{"formula": "monoclinic ScGa3O6", "sg": "Cm, monoclinic", "case": "interstitial H atom", "xc": "ML-r2SCAN, against HSE06's band edges", "ionisation energy of the defect's deepest level with respect to the closer band edge [eV]": 0.426}